Calculated results with some random noise added

We ran approximate HSE06 on the La_Hf-Mg_Hf complex in Hf0.5Zr0.5O2 in hafnia's polar orthorhombic form, with Hf and Zr in alternate (001) planes and found that its binding energy (positive if they attract) (La_Hf(-1) + Mg_Hf(-2) → La_Hf–Mg_Hf(-3)) is 0.1 eV.